Calculated results with some random noise added

approximate r²SCAN run on monoclinic HfO2, diffusion of the F(O)-V(O) complex, +1 charge state finished: E_mig within the (1 0 0) plane = 2.77 eV
approximate HSE06 run on 2H-WSe2 (P63/mmc), Cl on Se's site next to Cl on Se's site (remark: Cl_Se–Cl_Se(+2) has its parts in two layers) finished: complex binding energy (> 0 is attractive) for Fermi energy at the valence band edge = -0.17 eV
approximate HSE06 run on cubic Sc2O3 (Ia-3), F on O's site next to Zr on Sc's site finished: charge-state transition level (−1/−2) referenced to the VBM = 5.59 eV
approximate HSE06 run on hexagonal La2O3 (P-3m1, No. 164), germanium–germanium defect pair (GeLa–GeLa) finished: charge-state transition level (0/−2) referenced to the VBM = 3.59 eV
approximate HSE06 run on alpha-quartz SiO2 (P3_221, No. 154), boron–vacancy defect pair (BSi–VO) finished: complex binding energy (> 0 is attractive) for (B(Si)–V(O))′ formed from B(Si)′ + V(O)^× = 0.08 eV
approximate r²SCAN run on CaF2 (Fm-3m), vanadium migration by the interstitial mechanism, fluorite-type, charge +3, unpaired electrons: 2 (remark: r2SCAN's barrier changed by -0.44 eV from the smaller supercell to the larger, so it may not be converged in the cell's size) finished: migration energy (E_m) for three-dimensional transport = 2.21 eV
approximate HSE06 run on cubic In2O3, substitutional zinc on the indium site (ZnIn) (remark: the host may rearrange around Zn_In(+1)) finished: charge-state transition level (+1/0) under the CBM = 1.97 eV
approximate HSE06 run on hexagonal BN, migration of the hydrogen interstitial, -1 charge state finished: E_mig within the (0 0 1) plane = 0.33 eV
approximate HSE06 run on InP, carbon–magnesium defect pair (CP–MgIn) finished: complex binding energy (> 0 is attractive) for (C(P)–Mg(In))′ formed from C(P)′ + Mg(In)′ + h⁺ = 0.33 eV
approximate HSE06 run on Ge, arsenic–nitrogen defect pair (AsGe–NGe) finished: complex binding energy (> 0 is attractive) for (As(Ge)–N(Ge))^× formed from As(Ge)^• + N(Ge)′ = 0.97 eV
approximate HSE06 run on 3C-SiC, boron–carbon defect pair (BSi–CSi) finished: complex binding energy (> 0 is attractive) for neutral defects = 0.52 eV
approximate HSE06 run on sphalerite (ZnS), substitutional silver on the zinc site (AgZn) finished: charge-state transition level (0/−1) referenced to the VBM = 0.65 eV
approximate HSE06 run on 2H-WS2 (P63/mmc), C on S's site next to O on S's site (remark: C_S–O_S(0) has its parts in two layers; C_S–O_S(-1) has its parts in two layers) finished: charge-state transition level (0/−1) referenced to the VBM = 0.8 eV
approximate HSE06 run on monoclinic ZrO2, scandium–tantalum defect pair (ScZr–TaZr) finished: charge-state transition level (+1/0) referenced to the VBM = 0.1 eV
approximate HSE06 run on GaN, migration of the sulfur interstitial, neutral finished: E_mig within the (0 0 1) plane = 1.52 eV
approximate HSE06 run on ZnSe, nitrogen–hydrogen defect pair (N(Se)–H(i)) finished: complex binding energy (> 0 is attractive) for neutral defects = 4.45 eV